Approximate values: calculated results with some random noise added.

Entry for S in a void of the film (site 2, with 1 Ti, 2 Ge and 2 Si as neighbours) at a contact of amorphous Ti0.50(Si,Ge)0.50 on Si0.5Ge0.5, sample 5: approximate r2SCAN (VASP, relaxed) electron barrier height shift = -0.15 eV.
If approximate HSE is used for the carbon-hydrogen pair (C_{O}–H_{i}) in baddeleyite (zirconium(IV) oxide), the resulting E_bind (neutral defects, isolated defects minus complex) is 3.59 eV.
Q: What is the approximate HSE charge-state transition level (+/-) under the CBM for the magnesium-niobium pair (MgZr–NbZr) in baddeleyite (zirconium(IV) oxide) (remark: the host may rearrange around Mg_Zr–Nb_Zr(+1))? A: about 4.20 eV.
The value we adopt for the approximate r²SCAN charge-state transition level (0/-) referenced to the VBM of Al on Y's site next to Zr on Y's site in cubic Y2O3 (Ia-3) is about 4.67 eV.
What does approximate HSE give for the metastable charge-state transition level (2-/3-) under the CBM of the carbon-hydrogen pair (C_{O}–H_{i}) in α-aluminum(III) oxide (remark: the host may rearrange around C_O–H_i(-3))? 2.79 eV.
